# ML estimates (not simulated directly)

ML-HSE06 run on Ga3ScN4 (space group Cm), Sc-site vacancy (remark: further charges may be stable) finished: acceptor level (0/-) above Ev = 1.9 eV
ML-r2SCAN run on a-Al2O3–Ta2O5 (53 mol% Al2O3, 47 mol% Ta2O5) (remark: a learned potential made the glass) finished: zero-frequency dielectric constant = 12